Estimates, from a fitted model

yeah Al<sub>0.8</sub>Co<sub>6.32</sub>Ta<sub>0.616</sub>As<sub>0.264</sub> has an ML-estimated C_12 of 106 GPa